Estimates, from a fitted model

For each compound: ML-estimated elastic modulus E [GPa]; ML-estimated volume per atom [Å³]
Na3MnCl6: 23.0 23
Hf2Ni2Sb: 178 16.9
Na4Mo21S25: 73 18.6
SrAl2Pd (Pm-3m): 84 22
Ti3ZnC: 251 14.3
Pt5Co: 226 14.5
B2Ni: 294 7.7
Bi4P2O9: 75 14.7